Values estimated by a neural network for materials that may not exist

We ran ML-r2SCAN meta-GGA on amorphous Si68Al16Y16 oxide (remark: a learned potential made the glass) and found that its DC dielectric constant is 6.18.

When amorphous Na14Sb8S7Se71 is calculated with ML-r2SCAN meta-GGA (remark: a learned potential made the glass), the DC dielectric constant is 12.0.